ML-r2SCAN+rVV10 gives CuZn (110) on top of BP (110) (remark: this method failed a lab check) an interfacial cleavage energy of 1.97 J m-2.
ML-r2SCAN+rVV10 with HSE06 band edges gives monoclinic MnPS3 (001) with a cubic TmIn3 (111) overlayer (remark: this method failed a lab check; 4f levels left out) an n-SBH of 0.57 eV.
ML-DFT-HSE06 predicts that Y–Al–Ge–O glass (20.9 at.% Y, 15.8 at.% Al, 2.8 at.% Ge and 60.6 at.% O) (remark: a learned potential made the glass) has an estimated Eg including tail states of 5.09 eV.
ML-r2SCAN with HSE06 band edges predicts that Mo5Si3 deposited on InGaAs2 (110) (remark: this method failed a lab check) has an n-SBH of -0.14 eV.
ML-DFT-r2SCAN gives the (101) facet of tetragonal TbFeSi (terbium iron silicide) (P4/nmm) a vacuum work function of 3.33 eV.
ML-r2SCAN with HSE06's shift gives Si–Sr–Sn–O–N glass (31 at.% Si, 9.3 at.% Sr, 2.1 at.% Sn, 21.3 at.% O and 36.2 at.% N) (remark: a learned potential made the glass; this method failed a lab check) an estimated Tauc band gap of 4.15 eV.
ML-r2SCAN+rVV10 gives 2L-GeS (remark: this method failed a lab check) a reversible work of separation per unit interface area of 0.461 J m-2.
ML-DFT-HSE06 gives tetragonal KMnAs (potassium manganese arsenide) (P4/nmm) a high-frequency dielectric constant ε∞ of 6.72.
ML-r2SCAN+rVV10 predicts that amorphous Ge56Te37Se7 (remark: a learned potential made the glass) has a ΔE_form of 0.07 eV/atom.
ML-DD-RSH-CAM predicts that a substitutional lithium impurity at the cadmium site in monoclinic CdGeAsP (Cc) (remark: further charges may be stable) has a (0/-1) acceptor level above the valence band of 0.00 eV.
ML-DFT-r2SCAN gives NaSn4(AsO4)3 (R3c) a bulk elastic modulus of 18.1 GPa.
ML-r2SCAN+rVV10 gives BiNbF10 (P-1) a bulk elastic modulus of 16.2 GPa.
ML-r2SCAN with HSE06's shift predicts that Hf–Si–Zr–O glass (27.3 at.% Hf, 4.3 at.% Si, 1.7 at.% Zr and 66.7 at.% O) (remark: a learned potential made the glass; this method failed a lab check) has an estimated Tauc band gap of 5.54 eV.
ML-r2SCAN with HSE06 band edges predicts that a substitutional hafnium impurity at the vanadium site in trigonal SrNbVO6 (strontium niobium vanadium oxide) (P3) (in the growth that favours it most) (remark: further charges may be stable) has a defect formation energy at mid-gap of 1.03 eV.
ML-DFT-r2SCAN predicts that an amorphous SiO2/HfO2 stack with an oxide layer whose cations are 75% lutetium and 25% tin (remark: a learned potential made the glass; this method failed a lab check; the HfO2 is largely crystalline) has a Vth shift of -0.201 V.
ML-DFT-PBEsol predicts that tetragonal Y13Zn3Ga15Au9 intermetallic (P4_2/mcm) has a bulk resistivity at room temperature of 52 micro-ohm cm.
ML-DFT-r2SCAN gives Al/Ge site exchange in tetragonal PtAlGe (platinum aluminum germanide) (I4_1md) (charge: 0) an energy cost of swapping two nearby atoms of 0.20 eV.
ML-DFT-r2SCAN predicts that Heusler alloy Ru2TiGe has a rigidity modulus of 136 GPa.
ML-DFT-r2SCAN gives triclinic Ba20OTe19 (P-1) a high-frequency dielectric constant ε∞ of 5.36.
ML-DFT-r2SCAN predicts that glassy CoSrBaP (atomic ratio Co:Sr:Ba:P = 65:24:5:6) (remark: a learned potential made the glass) has a ΔE_form of 0.01 eV/atom.
ML-DFT-r2SCAN gives VRuRh2 (I4/mmm) a formation energy of -0.26 eV/atom.
ML-r2SCAN+rVV10 predicts that SiSbSe glass (atomic ratio Si:Sb:Se = 17:33:50) (remark: a learned potential made the glass) has a material density of 4.50 g/cc.
ML-r2SCAN+rVV10 predicts that Sc7Bi4 (C2/m) has a formation energy of -0.65 eV/atom.
ML-r2SCAN with HSE06 band edges gives AuCu3 deposited on H-terminated diamond (111) (remark: this method failed a lab check) an n-SBH of 4.79 eV.
ML-DFT-r2SCAN predicts that orthorhombic LaPd5Ni2 intermetallic (Immm) has an ωp of 3.55 eV.
ML-r2SCAN+rVV10 with HSE06 band edges gives a substitutional ytterbium impurity at the tungsten site in orthorhombic ordered W0.5Mo0.5Se2 (Cmm2) (remark: further charges may be stable) a (0/-1) acceptor level above the valence band of 0.31 eV.
ML-DFT-r2SCAN predicts that the (11-21) facet of hexagonal TbZn6Sn6 intermetallic (P6/mmm) has a surface energy σ of 0.54 J m-2.
ML-r2SCAN, quasi-harmonic to first order predicts that orthorhombic Ni21Ag12Pd7 intermetallic (Amm2) has an average linear CTE at 300 K (r2SCAN) of 14.4 ppm/°C.
ML-BEEF-vdW, on RPBE's structures predicts that the (110) facet of tetragonal Ta5Ni4P4 (tantalum nickel phosphide) (I4/m) has an adsorption energy ΔE_O calculated with the BEEF-vdW functional of -1.59 eV.
ML-HSE06 with spin–orbit coupling gives In0.125Al0.4375Ga0.4375As/Al0.75Ga0.25As on GaAs(110) (remark: this method failed a lab check) a valence band offset (In0.125Al0.4375Ga0.4375As relative to Al0.75Ga0.25As) of 0.26 eV.
ML-DD-RSH-CAM predicts that Li on Zn's site in Mg2ZnSeS2 (Cmc21) (remark: further charges may be stable) has a (0/-1) acceptor level above the valence band of 1.23 eV.
an ML model of a learned potential gives Si–Mg–O glass (20.6 at.% Si, 19 at.% Mg and 60.3 at.% O) a mass density ρm of 2.59 g/cc.